Provenance: each value below was estimated by a machine-learned model emulating the named method, and none was calculated or measured. Some random noise has been added.

Question: For TiO2(100) (rutile structure) coated with TiN(001), with 2.5 Cl atoms per square nanometre at the boundary (remark: not checked against measurements), what is the film-substrate work of separation (including relaxation, with the impurity remaining on the surface where it is more stable) in surrogate r2SCAN? Answer: about 0.44 J/m2.
The pairing energy (isolated neutral defects minus neutral pair, positive if bound) for P occupying one O site adjacent to substitutional Pt on the Sc site in bixbyite Sc2O3, according to surrogate HSE06, is 0.30 eV.
When a vacancy decorated with two S on adjacent substitutional sites in germanium is treated with surrogate HSE06, the total binding energy (energy released on assembling the neutral cluster from isolated neutral defects) is 4.3 eV.
In the case of Tl(0001) on sinoite-type Si2N2O(110) with 2.0e14 F atoms per square centimetre where the two meet (remark: not checked against measurements), the separation energy per unit area (after relaxation, impurity kept on the side that minimizes the energy) from surrogate r2SCAN is 1.1 J/m².
For interstitial Na at the interface that Ge(001) forms with C49-TiSi2 (C49) (remark: an idealized interface), we find the surrogate r2SCAN dopant segregation energy to be -1.7 eV.
